{"compound": "amorphous Y54Si46 oxynitride with 15% N", "method": "ML-r2SCAN+rVV10", "remark": "a learned potential made the glass", "Young's modulus [GPa]": 107}
{"compound": "amorphous Y84Ni16", "method": "ML-r2SCAN", "remark": "a learned potential made the glass; the modulus is about 15% above a fully relaxed glass's", "Young's modulus [GPa]": 38.9}
{"compound": "amorphous B₄Fe₇₁Hf₆P₁₉", "method": "ML-r2SCAN", "remark": "a learned potential made the glass; the modulus is about 15% above a fully relaxed glass's", "Young's modulus [GPa]": 147}
{"compound": "amorphous Y₀.₆₇Si₀.₃₃O₁.₆₆₅", "method": "ML-r2SCAN+rVV10", "remark": "a learned potential made the glass", "Young's modulus [GPa]": 102}
{"compound": "amorphous As₃₈Ga₃₁Se₃₁", "method": "ML-r2SCAN+rVV10", "remark": "a learned potential made the glass", "Young's modulus [GPa]": 41.6}
{"compound": "amorphous In77Ti23 oxide", "method": "ML-r2SCAN+rVV10", "remark": "a learned potential made the glass", "Young's modulus [GPa]": 109}
{"compound": "amorphous In₀.₆₃Ga₀.₂₅Zn₀.₁₂O₁.₄₄", "method": "ML-r2SCAN+rVV10", "remark": "a learned potential made the glass", "Young's modulus [GPa]": 108}
{"compound": "amorphous C86B14 at 2.501 g/cm³", "method": "ML-r2SCAN+rVV10", "remark": "a learned potential made the glass", "Young's modulus [GPa]": 358}